According to ML-r²SCAN, Sc3Pt2 (R-3, No. 148) has a plasma frequency of 1.89 eV.

According to ML-PBEsol + spin-orbit coupling, NiS3 (P4/mnc, No. 128) has a resistivity at 300 K of 43.3 μΩ cm.

According to ML-r2SCAN+rVV10, Cs3CdBr5 (I4/mcm, No. 140) has a hole mass of 3.6 m_e.

According to ML-r²SCAN, La2CoGaO6 (Pmma, No. 51) has a mean electron mass of 0.99 electron masses.

According to ML-r2SCAN+rVV10, MgZn3BeSe5 (P3m1, No. 156) (remark: without LO-TO splitting) has a top optical phonon of 501 cm⁻¹.

According to ML-r²SCAN, Ba3Sr3Y8Se9O9 (R3, No. 146) has an estimated band gap of 2.74 eV.

According to ML-r²SCAN, an amorphous SiO2–HfO2 dielectric stack incorporating a layer of Nd–Ac–O with cation fractions of 75% Nd and 25% Ac (remark: a learned potential made the glass; this method failed a lab check; the HfO2 is largely crystalline) has a threshold shift of -0.590 V.

According to ML-r²SCAN, Mn5Pt13RhAu2 (Iba2, No. 45) has an energy of formation of -0.39 eV per atom.